According to ML-DFT-r2SCAN, Li2CeN2 (P-3m1) has a m_e* of 15 m0.